Machine-learning estimates, not calculations

At the ML-r2SCAN+rVV10 level, the Li(100)/Zr3Te(100) interface shows an ideal work of separation (W_sep) of 1.5 J m-2.
According to ML-r2SCAN+rVV10, the MnIr(110)/YCuO2(10-10) interface (remark: this method failed a lab check: work of separation) has an ideal work of separation (W_sep) of 2 J m-2.
At the ML-r2SCAN+rVV10 level, the VRh3(100)/ZrN(100) interface shows an ideal work of separation (W_sep) of 3.3 J m-2.
According to ML-r2SCAN+rVV10, the TaC(100)/TiSi2(010) (Cmcm) interface has an ideal work of separation (W_sep) of 2.7 J m-2.
According to ML-r2SCAN+rVV10, the RbDyO2(0001)/La2O2S(0001) interface has an ideal work of separation (W_sep) of 0.2 J m-2.
At the ML-r2SCAN+rVV10 level, the LaMg(100)/Ca(111) interface shows an ideal work of separation (W_sep) of 1.1 J m-2.
According to ML-r2SCAN+rVV10, P-3m1 Ag2F(10-10) on P2/c LuTaO4(11-1) (remark: this method failed a lab check: work of separation) has an ideal work of separation (W_sep) of 1 J m-2.
According to ML-r2SCAN+rVV10, AgMg(110)/LiYF4(101) (scheelite type) (remark: this method failed a lab check: a work of adhesion's change between two substrates) has a separation work of 0.5 J m-2.
At the ML-r2SCAN+rVV10 level, P213 CoSi(110) on Fd-3m YRh2(110) shows an ideal work of separation (W_sep) of 3.9 J m-2.
According to ML-r2SCAN+rVV10, the RhSi(110)/MgPd(110) interface has an ideal work of separation (W_sep) of 2.9 J m-2.
According to ML-r2SCAN+rVV10, the CuCl(110)/Na2Se(110) interface has an ideal work of separation (W_sep) of 0.6 J m-2.
At the ML-r2SCAN+rVV10 level, the CuInS2(103)/AlP(110) interface shows an ideal work of separation (W_sep) of 1.1 J m-2.
At the ML-r2SCAN+rVV10 level, Pm-3m Sr3SnO(110) on R-3m RbSmSe2(10-14) (remark: this method failed a lab check: work of separation) shows an ideal work of separation (W_sep) of 0.7 J m-2.
According to ML-r2SCAN+rVV10, In(101) on BaSO4(100) (baryte structure) (remark: this method failed a lab check: a work of adhesion's change between two substrates) has a separation work of 0.4 J m-2.
According to ML-r2SCAN+rVV10, the HoHg(111)/TiSi2(001) (Cmcm) interface has an ideal work of separation (W_sep) of 2.4 J m-2.
At the ML-r2SCAN+rVV10 level, the NbAs(001)/Ir3Ge7(110) interface shows an ideal work of separation (W_sep) of 3.8 J m-2.
According to ML-r2SCAN+rVV10, Pnnm PtGe2(110) on P6/mmm MgB2(10-10) has an ideal work of separation (W_sep) of 2.1 J m-2.
According to ML-r2SCAN+rVV10, the BaCu4S3(010)/NaHoS2(0001) interface has an ideal work of separation (W_sep) of 1 J m-2.
According to ML-r2SCAN+rVV10, the Be(0001)/body-centered cubic W(100) interface has an ideal work of separation (W_sep) of 4.6 J m-2.
At the ML-r2SCAN+rVV10 level, TiN(001)/RhSi(001) (FeSi type) (remark: this method has passed no lab check, and failed one on pairs that react) shows a separation work of 1.8 J m-2.
According to ML-r2SCAN+rVV10, Ce(001)/RhSi(001) (FeSi type) (remark: this method has passed no lab check, and failed one on pairs that react) has a separation work of 3.1 J m-2.
At the ML-r2SCAN+rVV10 level, the IrAs3(100)/tetragonal BaTiO3(100) interface shows an ideal work of separation (W_sep) of 0.6 J m-2.
At the ML-r2SCAN+rVV10 level, the CuBSe2(101)/TlCl(110) interface shows an ideal work of separation (W_sep) of 0.6 J m-2.
At the ML-r2SCAN+rVV10 level, Pnma YScO3(100) on P63/mmc WS2(0001) shows an ideal work of separation (W_sep) of 0.4 J m-2.
According to ML-r2SCAN+rVV10, the CaF2(111)/Tm2O2S(0001) interface has an ideal work of separation (W_sep) of 1.5 J m-2.
According to ML-r2SCAN+rVV10, the Co2FeGa(100)/ScSb(100) interface has an ideal work of separation (W_sep) of 3.2 J m-2.
At the ML-r2SCAN+rVV10 level, the TiTe2(0001)/YNi2(100) interface shows an ideal work of separation (W_sep) of 1.6 J m-2.
At the ML-r2SCAN+rVV10 level, the LaZn5(10-10)/LaVO4(010) interface (remark: this method failed a lab check: work of separation) shows an ideal work of separation (W_sep) of 1.4 J m-2.
At the ML-r2SCAN+rVV10 level, the body-centered cubic W(110)/Ga2Te5(100) interface (remark: this method failed a lab check: work of separation) shows an ideal work of separation (W_sep) of 2.5 J m-2.
According to ML-r2SCAN+rVV10, the LuMg(111)/rhombohedral Ga2O3(10-11) interface (remark: this method failed a lab check: work of separation) has an ideal work of separation (W_sep) of 4 J m-2.
At the ML-r2SCAN+rVV10 level, Cr(110)/SrSnO3(001) (orthorhombic perovskite type) (remark: this method failed a lab check: a work of adhesion's change between two substrates) shows a separation work of 3.5 J m-2.
At the ML-r2SCAN+rVV10 level, Rh(111) on YF3(111) (β-YF3 structure) (remark: this method failed a lab check: a work of adhesion's change between two substrates) shows a separation work of 0.7 J m-2.